Estimates, from a fitted model

For each compound: ML-estimated heat conductivity [W/(m K)]; ML-estimated average atomic volume [Å³]; ML-estimated Debye θ [K]; ML-estimated incompressibility [GPa]
Al2GeO5 is 8.5 10.66 723 155
NaPr0.99Er0.01F4 is 3.31 13.65 361 72
SnCu2Nd4TeO11 is 1.16 13.82 355 120
CsRbS2O4F2 is 0.88 20.2 179 13.6
B3Ca4NdTe10 is 0.76 29.7 179 29.5
Mg2Ge0.35Si0.65 is 3.98 21.4 533 54
Nd2Te3S12 is 0.82 25.0 213 28.2
Nd3BiAl4O12 is 2.75 11.32 523 175